Throughout this document, values are a machine-learned model's estimates of what the named functional would produce, not calculations or measurements. Some random noise has been added.

Density functional theory with ML-r2SCAN puts the segregation energy per dopant atom for a single Pd interstitial at the plane of contact between Nb and Ge (001) (remark: an idealized interface) at -2.0 eV.
If ML-r2SCAN is used for an extra Na atom between lattice sites at the Ge (001) face beneath a layer of C49-TiSi2 (C49) (remark: an idealized interface), the resulting interface segregation energy (lowest-energy interface site minus semiconductor bulk site) is -1.7 eV.
For substitutional B on the Ge site at the interface of PtPb4 on Ge (111) (remark: an idealized interface), the interfacial dopant segregation energy at the ML-r2SCAN level of theory is -0.19 eV.
Property: interface segregation energy (referenced to the dopant inside the semiconductor, negative if the best interface site attracts it); system: substitutional Al at the interface that SiGe (001) forms with ZrGe2 (remark: an idealized interface); ML-r2SCAN value: about -0.8 eV.
Based on ML-r2SCAN, the interfacial dopant segregation energy for the Co/Si (001) heterointerface hosting one As atom in place of a host Si atom (remark: an idealized interface) is estimated at -0.4 eV.
For Se on a host lattice site at the interface between Tl and SiGe (110) (remark: an idealized interface), ML-r2SCAN gives the interfacial segregation energy as -2.58 eV.
The interface segregation energy for a single F interstitial at the interface between EuSi2 and Ge (110) (remark: an idealized interface), according to ML-r2SCAN, is -3.4 eV.
Evaluating the segregation energy (best interface site versus semiconductor bulk, negative values favour pile-up) for the W interstitial at the interface of Si (001) with an overlayer of IrSn (remark: an idealized interface) with ML-r2SCAN gives -2.3 eV.
At the ML-r2SCAN level, the segregation energy (energy change on moving the dopant from inside the semiconductor to its most stable interface site) for an extra Zn atom between lattice sites at the SiGe (001) face beneath a layer of CaSi (remark: an idealized interface) is -1.2 eV.
For interstitial Mn where CoSi2 meets Si (110) (remark: an idealized interface), the dopant segregation energy (best interface site relative to the semiconductor interior, negative if the interface is preferred) expected from ML-r2SCAN is -3.0 eV.
Entry for one Au atom in an interstitial position at the interface of Ge (111) with an overlayer of Ti2N (remark: an idealized interface): ML-r2SCAN dopant segregation energy = -2.1 eV.
Within ML-r2SCAN, the segregation energy for substitutional Sb on the Si site at the interface that SiGe (110) forms with Mg (remark: an idealized interface) comes to -1.2 eV.
With exchange and correlation described by ML-r2SCAN, the energy of segregation (dopant at the optimal interface site minus dopant in the semiconductor) for a substitutional Zn atom at the interface of Si (001) with an overlayer of Pt3In (remark: an idealized interface) is about -1.66 eV.
What does ML-r2SCAN give for the bulk-to-interface transfer energy (dopant energy at the best interface site minus that in the semiconductor) of interstitial Zr at the buried interface of Pb-covered Ge (001) (remark: an idealized interface)? -2.0 eV.
